According to ML-r2SCAN+rVV10, Fm-3m Ag(100) on P63/mcm Ti5Si3(10-10) has a shortest interfacial contact distance of 2.54 Å.
According to ML-r2SCAN+rVV10, SrAgScS2Se in Cmcm has a B of 56 GPa.
At the ML-DFT-r2SCAN level, Sr3MgIn2Si4Ge2 in Fm-3m shows a reflectance at the dip of 46.7 %.
At the ML-r2SCAN+U+rVV10 level, SrCo2O6 in Cmce shows an estimated volume deformation potential of the band gap aV of 1.49 eV.
According to ML-DFT-r2SCAN, (H3O)LiSO4 in Pna21 has a largest squared electromechanical coupling factor for thickness-shear vibration of 1.8 %.
At the ML-r2SCAN+rVV10 with HSE06 band edges level, Fm-3m MgS(100) on I-42m Cu2CdGeTe4(001) shows a conduction band offset (MgS relative to Cu2CdGeTe4) of 1.62 eV.
According to ML-DFT-r2SCAN, Al4ZnIn4CuBi in R3m has an interconnect figure of merit ρλ of 13.6 ×10⁻¹⁶ Ω m².
According to ML-DFT-r2SCAN, RbGd2Ag3Se5 in Cmcm has a crystallographic density Dx of 6.55 g/cm³.
According to ML-DFT-r2SCAN, Au3Cu3Te2S8 in P1 (at 300 K) has a four-phonon share of heat-carrying phonon scattering in per cent of 17.0.
According to ML-DFT-r2SCAN, SrRhInGa in R3m has a wavelength of the dip in reflectivity of 421 nm.
At the ML-DFT-r2SCAN level, CaPt6Sn2 in P4/mmm shows a ρλ figure of merit along the worst transport axis of 20.7 ×10⁻¹⁶ Ω m².
At the ML-DD-r2SCANH with spin-orbit coupling level, BiAlF6 in R3m shows a DD-r²SCANH direct–fundamental gap difference Eg,dir − Eg of 0.069 eV.
According to ML-DFT-r2SCAN, HfFeRhGa in F-43m has a ΘD from the first moment of the phonon DOS of 333 K.
According to ML-DFT-r2SCAN, CaNiBN in P4/nmm has an rms Fermi velocity ⟨v_F²⟩^(1/2) of 3.99 ×10⁵ m/s.
At the ML-DFT-r2SCAN level, Ir4CuCeC2 in P-6m2 shows an energy of formation including the spin-orbit interaction of -0.25 eV per atom.
At the ML-r2SCAN+rVV10 level, RbMnSb in P4/nmm (at 300 K) shows a frequency at 50% cumulative lattice thermal conductivity of 41.5 cm^-1.